Estimated by a model fitted to DFT

Formula  Space group  System  Theory  Remark  Result
Al2O3  C2/m  copper migration by the interstitial mechanism, θ-phase, charge +2  ML-estimated r2SCAN  -  kinetic barrier to long-range diffusion 0.32 eV
monoclinic HfO2  -  -2 state of S(O) diffusing via V(O)  estimated HSE06  -  migration barrier 3.5 eV
4H-SiC  -  Be interstitial paired with Ag on the C sublattice at nearest-neighbour distance  ML-HSE06  -  binding energy (Fermi level at mid-gap) 2.98 eV
La2O3  -  Cu atom at an interstitial site [0], hexagonal  ML-estimated HSE06  -  migration barrier 0.47 eV
wurtzite AlN  -  W substituting for Al paired with the Al vacancy  surrogate HSE06  -  equilibrium binding energy at the valence band's top -0.49 eV
HfSiO4  I41/amd  Fe occupying one Si site directly beside Si at a site normally held by Hf  ML-predicted HSE06  shallow levels aren't counted  energy of the 0/-1 transition below the conduction band bottom 5.49 eV
GaSb  F-43m  interstitial strontium diffusion, zinc-blende, charge +2  estimated HSE06  -  activation energy for migration 1.35 eV
β-Ga2O3  -  N interstitial beside C substituting for O  surrogate HSE06  shallow levels aren't counted  transition level above valence band (+3/+1) 2.57 eV
cubic BN  -  Be on B's site next to interstitial K  surrogate HSE06  -  neutral complex dissociation energy 6.92 eV
zinc-blende CdTe  F-43m  Li on Cd's site next to interstitial C  ML-HSE06  -  neutral binding energy 1.12 eV
crystalline InGaZnO4, with Ga and Zn ordered in rows  -  Fe(i) in the +4 charge state  surrogate r2SCAN  -  migration barrier 1.41 eV
wurtzite ZnO  -  substitutional Lu on the Zn site immediately neighbouring a single N atom replacing O  ML-predicted HSE06  shallow levels aren't counted  E(+1/0) − E_VBM 0.81 eV
germanium  -  nearest-neighbor pair of Zn in place of one Ge atom and substitutional N on the Ge sublattice  ML-predicted HSE06  -  defect-pair binding energy for N_Ge(+1) + Zn_Ge(-2) → N_Ge–Zn_Ge(-1) 1.41 eV
zincblende Si0.5Ge0.5  F-43m  vanadium atom occupying a germanium lattice site complexed with a carbon atom occupying a silicon lattice site, atomically ordered alloy  estimated HSE  -  binding energy (positive if they attract) (C_Si(0) + vanadium_Ge(-1) → C_Si–vanadium_Ge(-1)) 0.34 eV
monoclinic ZrO2  -  +5 state of interstitial N atoms  estimated r2SCAN  -  migration enthalpy 1.59 eV
Si3N4  P63/m  interstitial Cr atom in the +3 charge state, β-phase  surrogate HSE06  -  kinetic barrier to long-range diffusion 0.51 eV
CuAu-type InGaAs2  -  Re occupying one In site paired with Ge substituting for In at nearest-neighbour distance, an ordered alloy  surrogate HSE06  -  binding energy at E_F = mid-gap -0.26 eV
silicon  -  phosphorus replacing a silicon atom paired with a Li_i interstitial  estimated HSE06  shallow levels aren't counted  +2/0 ionization level above the VBM 0.87 eV
α-quartz SiO2  -  C at an interstitial site immediately neighbouring C occupying one O site  ML-predicted HSE06  -  binding energy (positive if they attract) (C_O(0) + C_i(0) → C_O–C_i(0)) 4.28 eV
bixbyite In2O3  -  Li_i-Ni_i pair  estimated HSE06  -  binding energy (Fermi level at mid-gap) -0.6 eV
diamond  -  As on C's site next to interstitial Na  estimated HSE06  -  binding energy in the neutral charge state 1.62 eV
rhombohedral LaAlO3  -  complex of one In atom in place of a host Al atom and Ca substituting for La at nearest-neighbour separation  ML-HSE06  -  binding energy (positive if they attract) (Ca_La(-1) + In_Al(0) → Ca_La–In_Al(-1)) 0.05 eV
zinc-blende InP  -  Be on In's site next to Sc on In's site  ML-HSE06  -  E_B (neutral) -0.01 eV
alpha-GaN  -  nearest-neighbour pair of the As_N substitutional defect and the Lu_Ga substitutional defect  ML-HSE06  shallow levels aren't counted  E(+4/+2) − E_VBM 0.02 eV